Estimates, from a fitted model

Cs₂TeSe₂ (RT): ML-estimated formation energy = -0.97 eV/atom
Al₀.₂₅C₃H₉Tl₀.₇₅ (RT): ML-estimated heat conductivity = 10.7 W/(m K)